Formula; Symmetry; System; Method; Remark; Result
Bi2Ag2Se3Te; C2, #5; point defect C_Te, optimal growth conditions for forming the defect; ML-r2SCAN+rVV10 with HSE06 band edges; further charges may be stable; defect formation enthalpy with the Fermi energy at midgap 4.03 eV
strontium metavanadate (SrV2O6); Pbcn, #60; point defect Ni_V, optimal growth conditions for forming the defect; ML-r2SCAN with HSE06 band edges; further charges may be stable; defect formation enthalpy with the Fermi energy at midgap 3.08 eV
ordered BaSe0.8S0.2; Immm, #71; point defect Sb_Se, optimal growth conditions for forming the defect; ML-r2SCAN+rVV10 with HSE06 band edges; further charges may be stable; defect formation enthalpy with the Fermi energy at midgap 0.96 eV
MgLi2GeSe4; I-42m, #121; point defect Ge_Mg, optimal growth conditions for forming the defect; ML-r2SCAN+rVV10 with HSE06 band edges; further charges may be stable; defect formation enthalpy with the Fermi energy at midgap 0.74 eV
KTl3Se2O6; C2/m, #12; point defect Ti_O; an ML model of the study of a defect (r2SCAN, against HSE06's band edges, with one trapped carrier's self-interaction removed); further charges may be stable; defect formation enthalpy at mid-gap EF under the growth conditions most favourable to the defect 5.86 eV
CaBaSi; Pnma, #62; point defect C_i; an ML model of the study of a defect (r2SCAN, against HSE06's band edges); further charges may be stable; defect formation enthalpy at mid-gap EF under the growth conditions most favourable to the defect 1.67 eV
bismuth(III) sulfide (Bi2S3); P-1, #2; point defect Sb_S, optimal growth conditions for forming the defect; ML-r2SCAN with HSE06 band edges; further charges may be stable; defect formation enthalpy with the Fermi energy at midgap 0.92 eV
MgZnSeS; P3m1; interstitial H, in the growth that favours it most; ML-r2SCAN with HSE06 band edges; further charges may be stable; defect formation enthalpy with the Fermi energy at midgap 1.81 eV
AgMg2AlTe4; I-42m; interstitial B, in the growth that favours it most; ML-r2SCAN+rVV10 with HSE06 band edges; further charges may be stable; defect formation enthalpy with the Fermi energy at midgap 3.92 eV
tin dioxide (SnO2); P42/mnm, #136; point defect Al_Sn, optimal growth conditions for forming the defect; ML-r2SCAN with HSE06 band edges; further charges may be stable; defect formation enthalpy with the Fermi energy at midgap 1.76 eV
EuPdSbO6; P-31c; Eu vacancy, in the growth that favours it most; ML-r2SCAN with HSE06 band edges; further charges may be stable; defect formation enthalpy with the Fermi energy at midgap 3.82 eV
AlVO4; Pbcn; interstitial O, in the growth that favours it most; ML-r2SCAN with HSE06 band edges; further charges may be stable; defect formation enthalpy with the Fermi energy at midgap 4.07 eV
TiGeO4; Cmmm, #65; point defect Al_Ge, optimal growth conditions for forming the defect; ML-r2SCAN with HSE06 band edges; further charges may be stable; defect formation enthalpy with the Fermi energy at midgap 0.45 eV
BaSb2F8; C2/m, #12; point defect v_Ba, optimal growth conditions for forming the defect; ML-r2SCAN with HSE06 band edges; further charges may be stable; defect formation enthalpy with the Fermi energy at midgap -0.35 eV
zinc diphosphide (ZnP2); P21/c, #14; point defect Se_P, optimal growth conditions for forming the defect; ML-r2SCAN with HSE06 band edges; further charges may be stable; defect formation enthalpy with the Fermi energy at midgap 1.58 eV
Ba4PdTi2O10; Cmce; Al on Ti's site, in the growth that favours it most; ML-r2SCAN with HSE06 band edges; further charges may be stable; defect formation enthalpy with the Fermi energy at midgap -0.12 eV
ordered In1.5Ga0.5O3; Ia-3, #206; point defect H_i; an ML model of the study of a defect (r2SCAN, against HSE06's band edges); further charges may be stable; defect formation enthalpy at mid-gap EF under the growth conditions most favourable to the defect -0.36 eV
gallium tantalate (GaTaO4); P2/c, #13; point defect N_O, optimal growth conditions for forming the defect; ML-r2SCAN with HSE06 band edges; further charges may be stable; defect formation enthalpy with the Fermi energy at midgap 2.15 eV
silver indium selenide (AgInSe2); I-42d, #122; point defect v_Ag, optimal growth conditions for forming the defect; ML-r2SCAN+rVV10 with HSE06 band edges; further charges may be stable; defect formation enthalpy with the Fermi energy at midgap 0.34 eV
Be2SiC2; Ibca; Ga on Be's site, in the growth that favours it most; ML-r2SCAN with HSE06 band edges; further charges may be stable; defect formation enthalpy with the Fermi energy at midgap 1.82 eV
HfS3; P21/m; As on S's site, in the growth that favours it most; ML-r2SCAN+rVV10 with HSE06 band edges; further charges may be stable; defect formation enthalpy with the Fermi energy at midgap 1.82 eV
Na3Li5Cl8; R-3m; Mn on Li's site, in the growth that favours it most; ML-r2SCAN with HSE06 band edges; further charges may be stable; defect formation enthalpy with the Fermi energy at midgap -0.08 eV
Rb2Si4O9; P63/m, #176; point defect v_O, optimal growth conditions for forming the defect; ML-r2SCAN with HSE06 band edges; further charges may be stable; defect formation enthalpy with the Fermi energy at midgap 1.61 eV
Cu2MoO4; Fddd; interstitial O, in the growth that favours it most; ML-r2SCAN with HSE06 band edges; further charges may be stable; defect formation enthalpy with the Fermi energy at midgap 0.78 eV
ThBa2O4; I4/mmm, #139; point defect H_i; an ML model of the study of a defect (r2SCAN, against HSE06's band edges); further charges may be stable; defect formation enthalpy at mid-gap EF under the growth conditions most favourable to the defect 0.54 eV
Ag2ZnAl2Mg3Te8; I-42m, #121; point defect Ag_Mg, optimal growth conditions for forming the defect; ML-r2SCAN+rVV10 with HSE06 band edges; further charges may be stable; defect formation enthalpy with the Fermi energy at midgap -0.07 eV
cadmium telluride (CdTe); F-43m, #216; point defect H_i; an ML model of the study of a defect (r2SCAN, against HSE06's band edges); further charges may be stable; defect formation enthalpy at mid-gap EF under the growth conditions most favourable to the defect 1.86 eV
LiNa2K3TeO6; Cc, #9; point defect v_Na, optimal growth conditions for forming the defect; ML-r2SCAN with HSE06 band edges; further charges may be stable; defect formation enthalpy with the Fermi energy at midgap 0.39 eV
RbNaGeO3; Pna21; interstitial Na, in the growth that favours it most; ML-r2SCAN with HSE06 band edges; further charges may be stable; defect formation enthalpy with the Fermi energy at midgap 0.03 eV
ordered In0.5Al0.5P; R3m, #160; point defect v_In, optimal growth conditions for forming the defect; ML-r2SCAN+rVV10 with HSE06 band edges; further charges may be stable; defect formation enthalpy with the Fermi energy at midgap 3.12 eV
B; Pnnm; interstitial H, in the growth that favours it most; ML-r2SCAN with HSE06 band edges; further charges may be stable; defect formation enthalpy with the Fermi energy at midgap 1.78 eV
ordered In0.8Al0.2Sb; R3m, #160; point defect Sb_Al, optimal growth conditions for forming the defect; ML-r2SCAN+rVV10 with HSE06 band edges; further charges may be stable; defect formation enthalpy with the Fermi energy at midgap 1.13 eV